Estimates for ideal, clean interfaces

Q: What does surrogate r²SCAN+rVV10 give for P63/mmc RhTe(10-10) on P63/mmc NiSb(0001)?
A: The interfacial work of separation is 1.76 J m⁻².

Q: What does surrogate r²SCAN+rVV10 give for P4/mmm MnIr(101) on Pm-3m HfIr3(100)?
A: The interfacial work of separation is 5.26 J m⁻².

Task: estimate the surrogate r²SCAN+rVV10 result for P6/mmm YSi2(10-11) on Cmcm TaB(010).
Answer: interfacial work of separation 3.67 J m⁻²

Task: estimate the surrogate r²SCAN+rVV10 result for TaN(10$\bar{1}$1) (P$\bar{6}$m2) on top of monoclinic TiS$_3$(001) (remark: this method failed a lab check: work of separation).
Answer: interfacial work of separation 3.49 J m⁻²

Q: What does surrogate r²SCAN+rVV10 give for B$_{27}$-TiB(210) on top of bcc V(100)?
A: The interfacial work of separation is 4.2 J m⁻².

Q: What does surrogate r²SCAN+rVV10 give for tetragonal YPO$_4$(100) on top of orthorhombic SrZnO$_2$(001)?
A: The interfacial work of separation is 1.97 J m⁻².

Task: estimate the surrogate r²SCAN+rVV10 result for hexagonal Ni$_3$N(0001) on top of trigonal NiTe$_2$(0001).
Answer: interfacial work of separation 2.25 J m⁻²

Q: What does surrogate r²SCAN+rVV10 give for monoclinic Ni$_3$Sn$_4$(20$\bar{1}$) on top of hexagonal Zr$_3$Al$_3$C$_5$(0001)?
A: The interfacial work of separation is 2.42 J m⁻².

Q: What does surrogate r²SCAN+rVV10 give for Pm-3n Mo3Ge(110) on Fm-3m Al(110)?
A: The interfacial work of separation is 4.68 J m⁻².

Q: What does surrogate r²SCAN+rVV10 give for tetragonal Ir$_3$Si(110) on top of monoclinic As$_2$Te$_3$(001) (remark: this method failed a lab check: work of separation)?
A: The interfacial work of separation is 3.13 J m⁻².

Task: estimate the surrogate r²SCAN+rVV10 result for Pm-3m SrTl(110) on P63/mmc AgAlO2(10-10) (remark: this method failed a lab check: work of separation).
Answer: interfacial work of separation 1.25 J m⁻²

Task: estimate the surrogate r²SCAN+rVV10 result for tetragonal Ni$_3$P(110) on top of TaN(11$\bar{2}$0) (P$\bar{6}$2m).
Answer: interfacial work of separation 2.24 J m⁻²